Ti4LaBa5O15 (space group Cm, #8), neutral La vacancy (V_La), La-rich | ML-r2SCAN meta-GGA | energy of formation with atoms fixed at their unrelaxed positions 15.7 eV
Sr5GdNiSbO10 (space group P21/c), neutral Gd vacancy, Gd-rich | ML-r2SCAN meta-GGA | energy of formation with atoms fixed at their unrelaxed positions 13.8 eV